Values estimated by a neural network for known or invented materials.

1. YScZn6Ag9Pd9 in C2/m: ML-r²SCAN absorption of a small sphere in water (700 to 1350 nm) 4.16 μm²/μm³
2. Th4Sb3Se in R-3m: ML-r²SCAN states at Fermi level 0.64 per eV per atom
3. Ti3AgAs2Pb4O11 in P21/c: ML-r²SCAN mean sound speed 2.39 km/s
4. Ra2GaSbO6 in I4/m, neutral vacancy on the Sb sublattice (V_Sb), Sb-rich: ML-r²SCAN unrelaxed formation energy 13.7 eV
5. C16H39CrO6Si3 in R3: ML-r2SCAN with spin–orbit coupling valence spin splitting 1.16 meV
6. NaBaCrF6 in P312: ML-r2SCAN+U Young's modulus 48.8 GPa
7. Ni3Ga2Cu in P4/mmm: ML-r²SCAN highest plasma frequency 6.30 eV
8. LuCuSI4 in P21/c, at 300 K: ML-r2SCAN+rVV10 heat capacity weighted anharmonic linewidth percent of frequency 4.17
9. Y2Ni3CuSi4 in I4/mmm: ML-r²SCAN unscreened plasma energy of free electrons 5.12 eV
10. AgPt6Ge2 in C2/m: ML-r²SCAN resistivity times mean free path along worst axis 19.3 ×10⁻¹⁶ Ω m²
11. MgY36GeSi16N18 in P-6m2: ML-r²SCAN volume 19.0 Å³ per atom
12. C3Cl9F6P3O2V2 in P2221: ML-r2SCAN+U+rVV10 distance to the next valence band of its spin 0.004 eV
13. Zr4Sc2Ga2Fe3NiIr4 in Pmmm: ML-r²SCAN resistivity times mean free path 26.2 ×10⁻¹⁶ Ω m²
14. C2H8Sc2O8P2 in C2/c: ML-r2SCAN+rVV10 hydrostatic bulk modulus 45 GPa
15. SmInV2O8 in P1: ML-r²SCAN density 5.34 g/cm³
16. Y12Te7PdSe4 in R3m: ML-r2SCAN+rVV10 reflectance (450 nm) 21.9 %
17. Sc3GaTe6 in Cmc21, Si substituting for Ga (Si_Ga), in the growth environment that most promotes this defect: ML-r2SCAN+rVV10 with HSE06 band edges (remark: further charges may be stable) formation energy with Fermi level at valence band top (charge +1) -0.01 eV
18. SrLaZn2Si2 in P-4: ML-r²SCAN density 4.96 g/cm³
19. Tl2Ni12P7 in P-6: ML-r²SCAN reflectance (650 nm) 54.8 %
20. Ti5Rh4Pt in P4/mmm: ML-r²SCAN interband ε2 (1.25 eV) 27.8
21. GdAgPd2Se6 in C2/c: ML-r²SCAN electron density of states mass 0.78 m_e
22. Mg6Mn2I2O19 in Pa-3: ML-r²SCAN lead of parallel spins over the best other order 0 meV per magnetic atom
23. Li4Mg3Si3 in Im-3m, neutral vacancy on the Li sublattice (V_Li), Li-rich: ML-r²SCAN unrelaxed formation energy 1.18 eV
24. Zn3LaO4 in Pmn21: ML-r²SCAN resistivity times mean free path 58.0 ×10⁻¹⁶ Ω m²